ML-r2SCAN meta-GGA gives Na3YBi2S6 (space group C2/m) a volume of 23.6 Å³ per atom.
ML-r2SCAN+U predicts that SrMn₃O(PO₄)₃ (space group P2₁/m) has a Young's modulus of 112 GPa.
ML-r2SCAN meta-GGA predicts that Au₅GaSn₂ (space group I4/mcm) has a highest plasma frequency of 6.00 eV.
ML-r2SCAN meta-GGA predicts that HfRh₂ (space group Cmmm) has a Poisson ratio of 0.315.